Within ML-DFT (PBEsol), the Mo$_2$GdBaN$_5$ (2 0 1) surface (P4/mmm) is found to have a surface energy of 1.1 J m⁻². Within ML-DFT (r2SCAN), the (10-1) surface of Hf5NbN6 (C2/m) is found to have a surface energy of 1.6 J m⁻². the W$_2$Fe$_2$Ti$_2$N$_2$O$_9$ (1 1 3) surface (P4$_2$/nnm) was studied in ML-DFT (r2SCAN), where its surface energy equals 0.9 J m⁻². The (101) surface of Sr2GaWO6 (P21/c) was studied in ML-DFT (PBEsol), where its surface energy equals 1.1 J m⁻².